Approximate values from a learned model for possibly hypothetical materials (not first-principles results):

[ML-r2SCAN] glassy W39Pt28Co24Ti9 (remark: a learned potential made the glass; the modulus is about 15% above a fully relaxed glass's): modulus of elasticity = 170 GPa
[ML-r²SCAN+rVV10] triclinic Os2GeAs7(011) surface in P1: specific surface energy = 1.25 J m⁻²
[ML-r2SCAN] glassy Fe59Nb20Si21 (remark: a learned potential made the glass; the modulus is about 15% above a fully relaxed glass's): modulus of elasticity = 158 GPa
[an ML model of a dielectric-dependent hybrid + spin-orbit coupling] BiScO3/CaTiO3 (substrate: SrSnO3(001)) (remark: this method failed a lab check): band offset CBM(CaTiO3) − CBM(BiScO3) = -0.48 eV
[ML-r²SCAN+rVV10 with HSE06 band edges] ML BiOI/1T-TaSe2 interface (remark: this method failed a lab check): barrier height ΦBn = 0.20 eV
[ML-r2SCAN] cubic PaNAl(100) surface in F-43m: specific surface energy = 1.26 J m⁻²
[ML-r²SCAN+rVV10 with HSE06 band edges] A15 Nb3Te(111)/cubic BeS(111)B stack (remark: this method failed a lab check): barrier height ΦBn = 1.39 eV
[ML-r2SCAN] CuInO(SbO4) in Pnma, neutral Cu vacancy, Cu-rich: E_f = 3.30 eV
[ML-r²SCAN+rVV10 with HSE06 band edges] α-W(100)/scheelite-type SrZnF4(001) stack (remark: this method failed a lab check): barrier height ΦBn = 1.48 eV
[ML-r²SCAN+rVV10 with HSE06 band edges] Re(0001) bonded to NaCl(110): barrier height ΦBn = 2.49 eV
[ML-r²SCAN+rVV10 with HSE06 band edges] 1T-PdTe2(0001)/rhombohedral Sr2NI(0001) stack (remark: this method failed a lab check): barrier height ΦBn = 1.33 eV
[ML-r²SCAN+rVV10] rhombohedral RbLaSe2(0001) covered by monoclinic Nb6C5(021) (remark: this method failed a lab check): ideal work of separation = 0.30 J m⁻²
[ML-r²SCAN+rVV10] orthorhombic BaCdSe2 in Pnma, neutral Se vacancy (VSe), Se-rich chemical potentials: E_f = 2.66 eV
[an ML model of the study of a defect (r²SCAN, against HSE06's band edges)] alpha-dibismuth trimolybdenum dodecaoxide, Co interstitial defect (Co_i) (remark: further charges may be stable): defect formation enthalpy at mid-gap EF under the growth conditions most favourable to the defect = -0.09 eV
[ML-HSE06] monoclinic W2Re3O2Y8H5 in Cm: estimated band-gap energy = 0.00 eV
[ML-HSE06 + spin-orbit coupling] InxGa1−xAs (x = 0.125)/In0.375Ga0.625As0.0625P0.9375 (substrate: GaAs(001)) (remark: this method failed a lab check): band offset CBM(In0.375Ga0.625As0.0625P0.9375) − CBM(In0.125Ga0.875As) = 0.34 eV